Estimated by a model fitted to DFT

With ML-r²SCAN, we obtain for migration of the N interstitial in θ-aluminum oxide (q = +1) a migration barrier of 1.56 eV.
With estimated HSE06, we obtain for Se_O-Lu_Si in low quartz (silicon dioxide) (remark: shallow levels aren't counted) a (2+/+) defect level above the top of the valence band of 1.26 eV.
Calculations on V_Zr-Sc_Zr in monoclinic zirconium dioxide in P21/c with estimated HSE06 yield a pair binding energy (energy released on pairing) for Sc_Zr^{-} + V_Zr^{4-} -> (Sc_Zr-V_Zr)^{5-} of -0.57 eV.
With estimated HSE06, we obtain for N_i-Be_Si in β-silicon nitride (remark: shallow levels aren't counted) a (0/−) defect level below the bottom of the conduction band of 4.2 eV.